compound  space group  functional  electronic zero-frequency reflectivity R(0)
IrSF  P3m1, no. 156  ML-r2SCAN and r2SCAN+rVV10  0.237
Hg2Sr2SF6  Fd-3m, no. 227  ML-hybrid DFT (HSE06)  0.072
Sm2Mg(SO4)2(TeO3)2  P-1, no. 2  ML-DFT (r2SCAN)  0.079
SrLaAgO3 (strontium lanthanum silver oxide)  Cmcm, no. 63  ML-hybrid DFT (HSE06)  0.107